Note: every value here is a machine-learned estimate of the named method's result; none was calculated or measured. Some random noise has been added.

For the Mo(110)-on-Pd-ended PdCoO2(0001) (delafossite structure) interface carrying Mg impurities at 7.3e14 cm⁻² (remark: not checked against measurements), we find the ML-r2SCAN work of separation (relaxed separated slabs minus the joined interface, per unit area, with the impurity on its preferred side) to be about 2.0 J/m2.
The ML-HSE06 functional places the neutral complex binding energy for the F interstitial and the Si_F substitutional defect in adjacent positions in the fluorite CaF2 lattice at 4.1 eV.
System: the interface between W(110) and Ta-ended TaN(0001) (tungsten carbide structure) containing 7.2e14 Mn atoms per square centimetre (remark: not checked against measurements); functional: ML-r2SCAN; interfacial work of separation: about 4.54 J/m2.
The value we adopt for the ML-r2SCAN relaxed film-substrate work of separation of W(110)/C-ended ζ-Fe2N-type W2C(110) with B at a dose of 8.8e14 cm^-2 between film and substrate (remark: not checked against measurements) is 3.60 J/m2.
The binding energy (cost of moving the two defects far apart, all species neutral) obtained with ML-HSE06 for Mo at an interstitial site and the Cl interstitial in adjacent positions in the silicon lattice is -0.3 eV.
Property: binding energy (neutral pair relative to its separate neutral parts, positive if bound); system: zircon, ZrSiO4 containing H occupying one O site and the Si vacancy as nearest neighbours; ML-HSE06 value: 5.83 eV.
Note that the ML-r2SCAN minimum segregation energy (interface minus semiconductor interior, at the most favourable site) for Be on the Ge sublattice at the boundary between Ge(001) and a film of Ti (remark: an idealized interface) is -1.8 eV.
In this work, the binding energy (drop in energy from two distant neutral defects to one neutral pair) for a defect pair in SiGe, ordered as zinc blende (the real alloy is random) with Br at a site normally held by Ge next to interstitial Cu at the ML-HSE06 level is about 1.6 eV.
Estimated incremental binding energy (separate cluster and interstitial minus the combined complex, all neutral) for the complex formed when a single Pt interstitial joins the dopant-decorated vacancy Te2V in Ge (Fd-3m) (ML-HSE06): 2.5 eV.
Question: For the vacancy-centred SAl3V cluster in germanium, what is the total complex binding energy (summed formation energies of the neutral constituents minus that of the neutral cluster) in ML-HSE06? Answer: about 3.51 eV.
ML-HSE06 | interstitial Na attached to a vacancy with three As on neighbouring lattice sites in germanium (remark: all defects neutral) | binding energy of the added interstitial | 1.40 eV
